Learned estimates of DFT results for materials that may not exist (not calculations)

We ran ML-HSE06 on La5Sc11O24 [P1] and found that its predicted band gap is 5.3 eV.

When Au<sub>Ca</sub> in Ca<sub>2</sub>Bi<sub>2</sub>O<sub>2</sub>Se<sub>3</sub> [#12] (in the growth environment that most promotes this defect) is calculated with ML-r2SCAN with HSE06 band edges (remark: further charges may be stable), the formation energy with Fermi level in mid gap is 0.7 eV.

We ran ML-r2SCAN on the Zr<sub>3</sub>Au/amorphous Al<sub>2</sub>O<sub>3</sub> interface, interfacial oxygen 7 nm⁻² (remark: a learned potential made the glass; this method failed a lab check) and found that its effective work function is 3.7 eV.

When the In<sub>0.0625</sub>Ga<sub>0.9375</sub>As<sub>0.8125</sub>Sb<sub>0.1875</sub>/GaAs<sub>0.5625</sub>P<sub>0.25</sub>Sb<sub>0.1875</sub> heterojunction on a (001) Al<sub>0.6875</sub>Ga<sub>0.3125</sub>P substrate is calculated with ML-HSE06+SOC (remark: this method failed a lab check), the electron barrier from the first layer into the second is 0.1 eV.

When amorphous Al64La36 oxynitride with 43% N is calculated with ML-r2SCAN (remark: a learned potential made the glass), the static dielectric constant is 17.

When interstitial O (O<sub>i</sub>) diffusion in La<sub>2</sub>SiGeO<sub>6</sub> [#81] (ion charge: -2, path: the easiest) is calculated with ML-HSE06 on a learned potential's paths, the migration barrier is 0.7 eV.

We ran ML-r2SCAN with HSE06's shift on amorphous silicon zinc indium zirconium oxide (Zn/(Si+Zn+In+Zr) = 0.39, In/(Si+Zn+In+Zr) = 0.11, Zr/(Si+Zn+In+Zr) = 0.07) (remark: a learned potential made the glass; this method failed a lab check) and found that its predicted Tauc gap is 4.2 eV.

We ran an ML model of a learned potential on amorphous silicon magnesium tantalum titanium oxide (Mg/(Si+Mg+Ta+Ti) = 0.36, Ta/(Si+Mg+Ta+Ti) = 0.11, Ti/(Si+Mg+Ta+Ti) = 0.06) and found that its density is 3.3 g/cm³.